Estimated by a model fitted to DFT

[surrogate r²SCAN+rVV10] Pm3̄m CsCl(110) on top of Pn3̄m Ag₂O(110): work of separation = 0.75 J m-2
[surrogate r²SCAN+rVV10] I4/mmm HfH₂(101) on top of P6̄2m Yb₃Si₅(101̄1): work of separation = 1.66 J m-2
[surrogate r²SCAN+rVV10] R-3m Sb2Te2Se(0001) on P-3m1 MgCl2(0001): work of separation = 0.18 J m-2
[surrogate r²SCAN+rVV10] Immm LiC(101) on Pmn21 Cu2MgSiSe4(010): work of separation = 0.34 J m-2
[surrogate r²SCAN+rVV10] Fm3̄m DyH₂(110) on top of P2/c ScNbO₄(110) (remark: this method failed a lab check: work of separation): work of separation = 2.16 J m-2
[surrogate r²SCAN+rVV10] Pnma CoB(210) on Pm-3m ScAl3(110): work of separation = 3.17 J m-2
[surrogate r²SCAN+rVV10] Pnma Sr₂Si(001) on top of P3̄m1 La₂O₂Se(011̄1): work of separation = 0.69 J m-2
[surrogate r²SCAN+rVV10] P4/mmm CoPt(101) on top of F4̄3m CdTe(110) (remark: this method failed a lab check: work of separation): work of separation = 1.3 J m-2